## glassy In–Si–O–N (25 at.% In, 15.3 at.% Si, 43 at.% O and 16.7 at.% N)
ML-r2SCAN with HSE06's shift results
remark: a learned potential made the glass; this method failed a lab check
predicted Tauc gap: 2.71 eV

## amorphous Ba57Nb43 oxide
ML-r2SCAN with HSE06's shift results
remark: a learned potential made the glass; this method failed a lab check
predicted Tauc gap: 4.90 eV

## glassy Al–Nb–O (21.5 at.% Al, 13.2 at.% Nb and 65.3 at.% O)
ML-r2SCAN with HSE06's shift results
remark: a learned potential made the glass; this method failed a lab check
predicted Tauc gap: 4.38 eV

## glassy SnAsTe (atomic ratio Sn:As:Te = 4:52:44)
ML-r2SCAN with HSE06's shift results
remark: a learned potential made the glass; this method failed a lab check
predicted Tauc gap: 0.59 eV

## glassy Si–Zr–Mg–Y–O–N (13 at.% Si, 11.9 at.% Zr, 8.8 at.% Mg, 4.6 at.% Y, 54.3 at.% O and 7.4 at.% N)
ML-r2SCAN with HSE06's shift results
remark: a learned potential made the glass; this method failed a lab check
predicted Tauc gap: 4.54 eV

## glassy Ge–Ga–W–In–O (14.6 at.% Ge, 12.6 at.% Ga, 5.1 at.% W, 1.7 at.% In and 66 at.% O)
ML-r2SCAN with HSE06's shift results
remark: a learned potential made the glass; this method failed a lab check
predicted Tauc gap: 4.33 eV

## amorphous Ag47Se53
ML-r2SCAN with HSE06's shift results
remark: a learned potential made the glass; this method failed a lab check
predicted Tauc gap: 0.89 eV

## amorphous Si31Ge32Sb7Te30
ML-r2SCAN with HSE06's shift results
remark: a learned potential made the glass; this method failed a lab check
predicted Tauc gap: 0.57 eV

## glassy Hf–Al–Si–O–N (20.3 at.% Hf, 12.7 at.% Al, 3.3 at.% Si, 59.3 at.% O and 4.5 at.% N)
ML-r2SCAN with HSE06's shift results
remark: a learned potential made the glass; this method failed a lab check
predicted Tauc gap: 4.91 eV

## glassy GeSiS (atomic ratio Ge:Si:S = 30:7:63)
ML-r2SCAN with HSE06's shift results
remark: a learned potential made the glass; this method failed a lab check
predicted Tauc gap: 2.23 eV

## amorphous Sn35Ge21Nb24Se20
ML-r2SCAN with HSE06's shift results
remark: a learned potential made the glass; this method failed a lab check
predicted Tauc gap: 1.15 eV

## glassy Si–La–Al–O (25.8 at.% Si, 7.7 at.% La, 1.4 at.% Al and 65.2 at.% O)
ML-r2SCAN with HSE06's shift results
remark: a learned potential made the glass; this method failed a lab check
predicted Tauc gap: 6.59 eV

## glassy B–Ga–Hf–O (21.7 at.% B, 10.9 at.% Ga, 6.2 at.% Hf and 61.2 at.% O)
ML-r2SCAN with HSE06's shift results
remark: a learned potential made the glass; this method failed a lab check
predicted Tauc gap: 5.81 eV

## glassy La–Bi–O–N (26.4 at.% La, 17.6 at.% Bi, 35.8 at.% O and 20.1 at.% N)
ML-r2SCAN with HSE06's shift results
remark: a learned potential made the glass; this method failed a lab check
predicted Tauc gap: 2.56 eV

## glassy Hf–W–O (23.5 at.% Hf, 7.4 at.% W and 69.1 at.% O)
ML-r2SCAN with HSE06's shift results
remark: a learned potential made the glass; this method failed a lab check
predicted Tauc gap: 4.15 eV

## amorphous Hf82Y18 oxide
ML-r2SCAN with HSE06's shift results
remark: a learned potential made the glass; this method failed a lab check
predicted Tauc gap: 5.49 eV

## glassy Te–Nb–Pb–Si–O (10.8 at.% Te, 10.8 at.% Nb, 9.7 at.% Pb, 3.5 at.% Si and 65.2 at.% O)
ML-r2SCAN with HSE06's shift results
remark: a learned potential made the glass; this method failed a lab check
predicted Tauc gap: 3.80 eV

## glassy Ga–Zr–Al–O (22.1 at.% Ga, 9.5 at.% Zr, 6.5 at.% Al and 61.9 at.% O)
ML-r2SCAN with HSE06's shift results
remark: a learned potential made the glass; this method failed a lab check
predicted Tauc gap: 4.59 eV

## glassy B–Si–O (30.3 at.% B, 8.1 at.% Si and 61.6 at.% O)
ML-r2SCAN with HSE06's shift results
remark: a learned potential made the glass; this method failed a lab check
predicted Tauc gap: 8.06 eV

## amorphous Si33Ge8Se59
ML-r2SCAN with HSE06's shift results
remark: a learned potential made the glass; this method failed a lab check
predicted Tauc gap: 2.11 eV

## glassy GaGeSe (atomic ratio Ga:Ge:Se = 29:51:20)
ML-r2SCAN with HSE06's shift results
remark: a learned potential made the glass; this method failed a lab check
predicted Tauc gap: 0.76 eV

## glassy MoAsTeSe (atomic ratio Mo:As:Te:Se = 5:36:15:44)
ML-r2SCAN with HSE06's shift results
remark: a learned potential made the glass; this method failed a lab check
predicted Tauc gap: 1.18 eV

## amorphous Nb76La10Ti8Al6 oxide
ML-r2SCAN with HSE06's shift results
remark: a learned potential made the glass; this method failed a lab check
predicted Tauc gap: 4.22 eV

## amorphous Fe32La27Y23Ti18 oxide
ML-r2SCAN with HSE06's shift results
remark: a learned potential made the glass; this method failed a lab check
predicted Tauc gap: 4.34 eV

## glassy Hf–Si–Al–Zr–O (19.1 at.% Hf, 5.5 at.% Si, 4.8 at.% Al, 4.8 at.% Zr and 65.9 at.% O)
ML-r2SCAN with HSE06's shift results
remark: a learned potential made the glass; this method failed a lab check
predicted Tauc gap: 5.54 eV

## glassy B–O–N (40.9 at.% B, 54.3 at.% O and 4.7 at.% N)
ML-r2SCAN with HSE06's shift results
remark: a learned potential made the glass; this method failed a lab check
predicted Tauc gap: 6.61 eV

## glassy Si–Y–Al–O (20.8 at.% Si, 11.5 at.% Y, 3.6 at.% Al and 64.2 at.% O)
ML-r2SCAN with HSE06's shift results
remark: a learned potential made the glass; this method failed a lab check
predicted Tauc gap: 6.48 eV

## glassy B–Al–In–W–O (14.8 at.% B, 11.8 at.% Al, 5.2 at.% In, 5.2 at.% W and 63.1 at.% O)
ML-r2SCAN with HSE06's shift results
remark: a learned potential made the glass; this method failed a lab check
predicted Tauc gap: 4.55 eV

## amorphous Al39Sn24In22Sb15 oxide
ML-r2SCAN with HSE06's shift results
remark: a learned potential made the glass; this method failed a lab check
predicted Tauc gap: 3.00 eV

## glassy NbGaAsTe (atomic ratio Nb:Ga:As:Te = 27:7:25:41)
ML-r2SCAN with HSE06's shift results
remark: a learned potential made the glass; this method failed a lab check
predicted Tauc gap: 1.28 eV

## glassy Ta–W–Ge–Nb–O (15.3 at.% Ta, 8.1 at.% W, 3.3 at.% Ge, 1.1 at.% Nb and 72.1 at.% O)
ML-r2SCAN with HSE06's shift results
remark: a learned potential made the glass; this method failed a lab check
predicted Tauc gap: 4.23 eV

## glassy Y–Ca–O (25.3 at.% Y, 18.3 at.% Ca and 56.3 at.% O)
ML-r2SCAN with HSE06's shift results
remark: a learned potential made the glass; this method failed a lab check
predicted Tauc gap: 4.86 eV